These calculated values have been blurred a little, so none is exact.

In this work, the metastable double acceptor level (2-/-) above Ev for the V_O-H_i associate in wurtzite beryllium oxide (P6_3mc) at the approximate HSE06 hybrid DFT level is 8.60 eV.
Checked the approximate r2SCAN meta-GGA lowest total energy found for defects 4.77 Å apart minus that of the nearest pair in the +1 charge state for the F_S-O_S associate in 2H-molybdenum disulfide (P6_3/mmc) and got 0.23 eV.
For CdS/In0.25Al0.75As on InP(110) (remark: this method failed a lab check: barrier for electrons), approximate HSE06 with spin–orbit coupling gives the conduction band offset of In0.25Al0.75As with respect to CdS as about 1.0 eV.
The approximate r2SCAN (VASP, relaxed) result for the ΔΦBn of the Al-on-Si defect in atomic layer 3 (site 1, next to 4 Si atoms) of the Si/amorphous Mo0.33Si0.67 junction, sample 1 is 0.40 eV.
Based on approximate HSE06 with spin–orbit coupling, the valence band offset of GaAs0.9375P0.0625 with respect to In0.5Al0.5P for the GaAsP (6.25% P)/InAlP (50% In) heterojunction, pseudomorphic on GaAs(001) is estimated at about 0.67 eV.
Applied to N on O's site next to Sc on Hf's site in HfO2 (Pca21), approximate r2SCAN meta-GGA gives the lowest total energy found for defects 4.16 Å apart minus that of the nearest pair in the -2 charge state as -0.26 eV.
We consider the F_C-V_C associate in 4H-silicon carbide, for which the approximate r2SCAN meta-GGA acceptor level (-/0) above Ev is about 1.6 eV.
